Estimated by a model fitted to DFT

Q: What does ML-r2SCAN give for Crᵢ diffusion in InP (q = +2)?
A: The migration barrier is 1.01 eV.

Task: estimate the estimated r2SCAN result for the Li–vacancy pair moving on the Y sublattice in YOF in R3̄m (rhombohedral, q = -5).
Answer: migration barrier 2.26 eV